Surrogate-model predictions

* TaN (11-20) (P-62m) on ScAl<sub>3</sub> (100): estimated r2SCAN+rVV10 interface separation energy 3.2 J m⁻²
* P4/mmm TaRu(101) on R-3m KLaTe2(11-20): estimated r2SCAN+rVV10 (remark: this method failed a lab check: work of separation) interface separation energy 1.31 J m⁻²